# Estimates from a network trained on simulations for materials that may not exist (not first-principles results)

ML-r2SCAN+rVV10 run on Ru(11-20)/monolayer WSSe (Se side down) finished: work of adhesion W_adh for rigid separation = 1.43 J/m2
ML-HSE06 + spin-orbit coupling run on junction between AlAs0.1875P0.8125 and AlAs0.25Sb0.75 (substrate: AlAs0.3125Sb0.6875(001)) (remark: this method failed a lab check) finished: valence band discontinuity ΔE_v (positive if higher in AlAs0.1875P0.8125) = -0.55 eV
ML-r2SCAN+rVV10 run on TiMoIr2 (221) surface (Fm-3m) finished: surface formation energy = 2.63 J/m2
ML-r2SCAN run on RbSmSb2Se6 (P21) finished: hole effective mass = 1.14 m_e
ML-r2SCAN run on LaAlN2 (I-42d) finished: static dielectric constant ε_0 = 26.0
ML-r2SCAN run on WPt3 (P2/m) finished: bulk modulus = 298 GPa
ML-r2SCAN+rVV10 run on Ni(001) on VB(101) (CrB structure) (remark: this method failed a lab check) finished: work of separation (WoS) = 4.80 J/m2
ML-r2SCAN+rVV10 run on P-3m1 NiTe2(0001) on F-43m ZnSe(100) (remark: this method failed a lab check) finished: work of interfacial separation = 0.44 J/m2
ML-PBEsol run on W4TaC4 (C2/m), (100) surface finished: workfunction = 4.62 eV
an ML model of a dielectric-dependent hybrid + spin-orbit coupling run on junction between PbSn0.75Ti0.25O3 and BaHf0.75Ti0.25O3 (substrate: SrHfO3(001)) (remark: this method failed a lab check) finished: valence band discontinuity ΔE_v (positive if higher in PbSn0.75Ti0.25O3) = 0.76 eV
ML-r2SCAN+rVV10 run on Lu2O3(110) [Ia-3]/Ca2Nb2O7(110) [Fd-3m] interface (remark: this method failed a lab check) finished: work of interfacial separation = 1.86 J/m2
an ML model of a dielectric-dependent hybrid + spin-orbit coupling run on junction between KNbO3 and BiScO3 (substrate: LaScO3(001)) (remark: this method failed a lab check) finished: valence band discontinuity ΔE_v (positive if higher in KNbO3) = -0.45 eV
ML-r2SCAN run on Ru (Fm-3m), dilute Mo impurity finished: enthalpy of solution from the pure element = -0.38 eV
an ML model of the study of a defect (r2SCAN+rVV10, against HSE06's band edges) run on NaZnAlS3 (Cc), H at an interstitial site (remark: further charges may be stable) finished: E_f(defect) at E_F = (E_V + E_C)/2 for the most favorable chemical potentials = 1.74 eV
ML-r2SCAN+rVV10 run on amorphous Ge43Se43As8S6 (remark: a learned potential made the glass) finished: formation energy E_f = -0.12 eV atom⁻¹
ML-r2SCAN+U and HSE06 run on La2Ti3Mn3Te2S12O6 (R3m) finished: static dielectric constant ε_0 = 19.9
ML-r2SCAN run on TiCr2/CdSe(0001) Schottky contact finished: interfacial energy σ = 0.16 J/m2
ML-HSE06+D3 run on Sr8Ga8O19 (Cm) finished: static dielectric constant ε_0 = 12.5
ML-r2SCAN run on Ho3Cd8 (R-3m) finished: G = 27.5 GPa
ML-HSE06 run on Ca5SiN6 (C2/m) finished: estimated band gap E_g = 1.65 eV
ML-r2SCAN run on ScFeRuGe (Pna21) (remark: without LO-TO splitting) finished: highest-frequency Γ mode without LO–TO splitting = 279 cm⁻¹
ML-r2SCAN run on Ti (P63/mmc), dilute Cu solute finished: enthalpy of solution from the pure element = 0.38 eV
ML-r2SCAN run on ZrCoRuMn (F-43m) finished: formation energy from the elements = -0.27 eV atom⁻¹
ML-DD-RSH-CAM run on Ag2HgSiTe3S (Cm), La substituting for Hg (remark: further charges may be stable) finished: ε(+/0) − E_v = 1.05 eV